{"formula": "Rb4Ce2(Pt2Se6)3", "sg": "P-1", "case": "F on Se's site, in the growth that favours it most", "xc": "ML-r2SCAN+rVV10 with HSE06 band edges", "remark": "further charges may be stable", "defect formation energy at mid-gap [eV]": 1.4}
{"formula": "Ba₂F₅O", "sg": "No. 12", "case": "Au interstitial (Auᵢ)", "xc": "an ML model of the study of a defect (r2SCAN, against HSE06's band edges, with one trapped carrier's self-interaction removed)", "remark": "further charges may be stable", "defect formation energy (DFE) with EF at the center of the band gap, under defect-favoring growth conditions [eV]": 2.4}
{"formula": "ZnAlPSe", "sg": "R3m", "case": "As on Se's site", "xc": "an ML model of the study of a defect (r2SCAN, against HSE06's band edges, with one trapped carrier's self-interaction removed)", "remark": "further charges may be stable", "defect formation energy (DFE) with EF at the center of the band gap, under defect-favoring growth conditions [eV]": 0.2}
{"formula": "Al₂BaP₂", "sg": "No. 11", "case": "Al-on-Ba antisite defect (Al_Ba), under the most favorable growth conditions for the defect", "xc": "ML-r2SCAN with HSE06 band edges", "remark": "further charges may be stable", "defect formation energy at mid-gap [eV]": 1.6}
{"formula": "Y12MoWO24", "sg": "P-1", "case": "O vacancy, in the growth that favours it most", "xc": "ML-r2SCAN with HSE06 band edges", "remark": "further charges may be stable", "defect formation energy at mid-gap [eV]": -0.7}
{"formula": "Ga₂Pd₆S₉", "sg": "No. 22", "case": "Ga-on-S antisite defect (Ga_S), under the most favorable growth conditions for the defect", "xc": "ML-r2SCAN with HSE06 band edges", "remark": "further charges may be stable", "defect formation energy at mid-gap [eV]": 2.5}
{"formula": "CaO₅Te₂", "sg": "No. 60", "case": "substitutional C on the O site (C_O), under the most favorable growth conditions for the defect", "xc": "ML-r2SCAN with HSE06 band edges", "remark": "further charges may be stable", "defect formation energy at mid-gap [eV]": 5.4}
{"formula": "ordered Hf₀.₇₅Zr₀.₂₅O₂", "sg": "No. 1", "case": "substitutional Ga on the Hf site (Ga_Hf), under the most favorable growth conditions for the defect", "xc": "ML-r2SCAN with HSE06 band edges", "remark": "further charges may be stable", "defect formation energy at mid-gap [eV]": 0.6}
{"formula": "BaHf2O5", "sg": "Pnma", "case": "V on Hf's site, in the growth that favours it most", "xc": "ML-r2SCAN with HSE06 band edges", "remark": "further charges may be stable", "defect formation energy at mid-gap [eV]": 1.1}
{"formula": "IrP₂", "sg": "No. 14", "case": "substitutional S on the P site (S_P), under the most favorable growth conditions for the defect", "xc": "ML-r2SCAN with HSE06 band edges", "remark": "further charges may be stable", "defect formation energy at mid-gap [eV]": 0.4}
{"formula": "YVO4", "sg": "Cmcm", "case": "Mo on V's site, in the growth that favours it most", "xc": "ML-r2SCAN with HSE06 band edges", "remark": "further charges may be stable", "defect formation energy at mid-gap [eV]": -0.7}
{"formula": "Al₂MgO₄", "sg": "No. 227", "case": "H interstitial (Hᵢ), under the most favorable growth conditions for the defect", "xc": "ML-r2SCAN with HSE06 band edges", "remark": "further charges may be stable", "defect formation energy at mid-gap [eV]": 2.1}
{"formula": "Al₇BO₁₂", "sg": "No. 148", "case": "Fe interstitial (Feᵢ), under the most favorable growth conditions for the defect", "xc": "ML-r2SCAN with HSE06 band edges", "remark": "further charges may be stable", "defect formation energy at mid-gap [eV]": 5.1}
{"formula": "CaSiO3", "sg": "C2/c", "case": "Ca vacancy, in the growth that favours it most", "xc": "ML-r2SCAN with HSE06 band edges", "remark": "further charges may be stable", "defect formation energy at mid-gap [eV]": 1.6}
{"formula": "BaPdSc2O6", "sg": "I4/mmm", "case": "interstitial O, in the growth that favours it most", "xc": "ML-r2SCAN with HSE06 band edges", "remark": "further charges may be stable", "defect formation energy at mid-gap [eV]": 2.4}
{"formula": "As₄Hg₃O₈", "sg": "No. 13", "case": "substitutional N on the O site (N_O), under the most favorable growth conditions for the defect", "xc": "ML-r2SCAN with HSE06 band edges", "remark": "further charges may be stable", "defect formation energy at mid-gap [eV]": 2.8}
{"formula": "TeO2", "sg": "P41212", "case": "Zr on Te's site, in the growth that favours it most", "xc": "ML-r2SCAN with HSE06 band edges", "remark": "further charges may be stable", "defect formation energy at mid-gap [eV]": 1.4}
{"formula": "Br₃Gd₂N", "sg": "No. 122", "case": "substitutional Si on the N site (Si_N)", "xc": "an ML model of the study of a defect (r2SCAN, against HSE06's band edges, with one trapped carrier's self-interaction removed)", "remark": "further charges may be stable", "defect formation energy (DFE) with EF at the center of the band gap, under defect-favoring growth conditions [eV]": 3.3}
{"formula": "CrGeS₃SeTl", "sg": "No. 11", "case": "Cr-on-Tl antisite defect (Cr_Tl), under the most favorable growth conditions for the defect", "xc": "ML-r2SCAN with HSE06 band edges", "remark": "further charges may be stable", "defect formation energy at mid-gap [eV]": 1.4}
{"formula": "C₁₃H₁₂N₄O", "sg": "No. 2", "case": "C monovacancy (V_C), under the most favorable growth conditions for the defect", "xc": "ML-r2SCAN with HSE06 band edges", "remark": "further charges may be stable", "defect formation energy at mid-gap [eV]": 0.5}
{"formula": "ordered Ge₀.₅Si₀.₅O₂", "sg": "No. 152", "case": "H interstitial (Hᵢ)", "xc": "an ML model of the study of a defect (r2SCAN, against HSE06's band edges)", "remark": "further charges may be stable", "defect formation energy (DFE) with EF at the center of the band gap, under defect-favoring growth conditions [eV]": 0.9}
{"formula": "InSb", "sg": "No. 216", "case": "substitutional Te on the Sb site (Te_Sb), under the most favorable growth conditions for the defect", "xc": "ML-r2SCAN+rVV10 with HSE06 band edges", "remark": "further charges may be stable", "defect formation energy at mid-gap [eV]": 0.0}
{"formula": "NaP", "sg": "P212121", "case": "P vacancy, in the growth that favours it most", "xc": "ML-r2SCAN+rVV10 with HSE06 band edges", "remark": "further charges may be stable", "defect formation energy at mid-gap [eV]": 1.3}
{"formula": "Zn2SeS", "sg": "R3m", "case": "Ag on Zn's site, in the growth that favours it most", "xc": "ML-r2SCAN with HSE06 band edges", "remark": "further charges may be stable", "defect formation energy at mid-gap [eV]": 0.2}